# Surrogate-model predictions for known or invented materials (not first-principles results)

Crystal	Symmetry	Method	Result
Lu9In6Ni2Ge	P6_3/mcm, hexagonal	ML-r²SCAN	imaginary dielectric function ε2 (interband only) at 2 eV 18.0
K3Ga3TiSe8	R-3m, rhombohedral	ML-r²SCAN shifted to the HSE06 gap	direct absorption onset at α = 1 μm⁻¹ 1.43 eV